Approximate values from a learned model for possibly hypothetical materials (not calculations)

With ML-DFT (r2SCAN), we obtain for Cu2CdPSeS3 (Cm) an electron polaron binding energy Ep of 11 meV.

With ML-DFT (r2SCAN), we obtain for LaAuTeS (P21/c) an electron polaron binding energy Ep of 18 meV.

Calculations on La3BSe6 (Cmc21) with ML-r²SCAN+rVV10 and r²SCAN yield an electron polaron binding energy Ep of 48 meV.

With ML-DFT (r2SCAN), we obtain for SrCaC2O6 (Pmc21) an electron polaron binding energy Ep of 249 meV.

With ML-DFT (r2SCAN), we obtain for Cu2TeSe3 (P21/c) an electron polaron binding energy Ep of 5 meV.

With ML-DFT (r2SCAN), we obtain for Gd3SbO7 (Cmcm) an electron polaron binding energy Ep of 143 meV.

Calculations on MgCdSe2 (R3m) with ML-r²SCAN+rVV10 and r²SCAN yield an electron polaron binding energy Ep of 19 meV.

With ML-DFT (r2SCAN), we obtain for Cu2MgSiSeS3 (Cm) an electron polaron binding energy Ep of 17 meV.

With ML-DFT (r2SCAN), we obtain for BaBe2N2 (I4/mcm) an electron polaron binding energy Ep of 82 meV.

Calculations on BaTm2MgO5 (P1) with ML-DFT (r2SCAN) yield an electron polaron binding energy Ep of 188 meV.

With ML-DFT (r2SCAN), we obtain for CsCa2NH2 (P4bm) an electron polaron binding energy Ep of 122 meV.

With ML-DFT (r2SCAN), we obtain for Ga2SnS4 (P21/c) an electron polaron binding energy Ep of 59 meV.